Estimated by a model fitted to DFT

[surrogate DFT-HSE06] beta-trisilicon tetranitride, manganese at an interstitial site complexed with a selenium-on-nitrogen substitution (Mn_{i}–Se_{N}): binding energy (positive if they attract) (Se_N(+1) + Mn_i(+1) → Se_N–Mn_i(+2)) = -0.51 eV